## amorphous Ga32In18Se50
ML-r²SCAN with HSE06's shift results
remark: a learned potential made the glass; this method failed a lab check
predicted Tauc gap: 1.2 eV

## amorphous Mg55Zr45 oxynitride with 30% N
ML-r²SCAN with HSE06's shift results
remark: a learned potential made the glass; this method failed a lab check
predicted Tauc gap: 3.6 eV

## amorphous Si65La29Ge6 oxynitride with 38% N
ML-r²SCAN with HSE06's shift results
remark: a learned potential made the glass; this method failed a lab check
predicted Tauc gap: 4.7 eV

## a-Si–Al–O–N (23.8 at.% Si, 12.8 at.% Al, 56.4 at.% O and 7 at.% N)
ML-r²SCAN with HSE06's shift results
remark: a learned potential made the glass; this method failed a lab check
predicted Tauc gap: 6.1 eV

## a-Zn–Hf–O–N (23 at.% Zn, 20.4 at.% Hf, 42.5 at.% O and 14.2 at.% N)
ML-r²SCAN with HSE06's shift results
remark: a learned potential made the glass; this method failed a lab check
predicted Tauc gap: 3.3 eV

## a-Zn–Zr–O (43.5 at.% Zn, 4.3 at.% Zr and 52.2 at.% O)
ML-r²SCAN with HSE06's shift results
remark: a learned potential made the glass; this method failed a lab check
predicted Tauc gap: 2.5 eV

## a-Ca–Ti–Te–Nb–O (25.6 at.% Ca, 6.2 at.% Ti, 5.8 at.% Te, 3.7 at.% Nb and 58.8 at.% O)
ML-r²SCAN with HSE06's shift results
remark: a learned potential made the glass; this method failed a lab check
predicted Tauc gap: 4.3 eV

## a-GeAsTeS (atomic ratio Ge:As:Te:S = 33:8:50:9)
ML-r²SCAN with HSE06's shift results
remark: a learned potential made the glass; this method failed a lab check
predicted Tauc gap: 0.6 eV

## a-Zr–Y–O–N (26.1 at.% Zr, 11.7 at.% Y, 47.3 at.% O and 14.9 at.% N)
ML-r²SCAN with HSE06's shift results
remark: a learned potential made the glass; this method failed a lab check
predicted Tauc gap: 3.6 eV

## amorphous Nb65W29Sn6 oxide
ML-r²SCAN with HSE06's shift results
remark: a learned potential made the glass; this method failed a lab check
predicted Tauc gap: 4.0 eV

## a-Ta–Hf–Zr–O (12.5 at.% Ta, 10 at.% Hf, 8.8 at.% Zr and 68.8 at.% O)
ML-r²SCAN with HSE06's shift results
remark: a learned potential made the glass; this method failed a lab check
predicted Tauc gap: 4.8 eV

## a-ZrSbSe (atomic ratio Zr:Sb:Se = 8:45:47)
ML-r²SCAN with HSE06's shift results
remark: a learned potential made the glass; this method failed a lab check
predicted Tauc gap: 1.0 eV

## amorphous Si76La14Mg6K4 oxide
ML-r²SCAN with HSE06's shift results
remark: a learned potential made the glass; this method failed a lab check
predicted Tauc gap: 6.6 eV

## a-Sc–Sn–Ta–O (15.1 at.% Sc, 10.7 at.% Sn, 8.6 at.% Ta and 65.6 at.% O)
ML-r²SCAN with HSE06's shift results
remark: a learned potential made the glass; this method failed a lab check
predicted Tauc gap: 4.5 eV

## a-Si–P–Ba–O (19.7 at.% Si, 10.4 at.% P, 2.3 at.% Ba and 67.6 at.% O)
ML-r²SCAN with HSE06's shift results
remark: a learned potential made the glass; this method failed a lab check
predicted Tauc gap: 7.3 eV

## a-Al–Ta–Hf–O (18.4 at.% Al, 9.7 at.% Ta, 6.6 at.% Hf and 65.2 at.% O)
ML-r²SCAN with HSE06's shift results
remark: a learned potential made the glass; this method failed a lab check
predicted Tauc gap: 5.0 eV